Formula & Functional & Remark & n-SBH [eV] \\
\hline
monolayer GaTe on Zr(0001) & ML-r2SCAN+rVV10 with HSE06 band edges & this method failed a lab check & 0.8 \\
monolayer WSSe (S side down) on Zn(0001) & ML-r2SCAN+rVV10 with HSE06 band edges & this method failed a lab check & 0.4 \\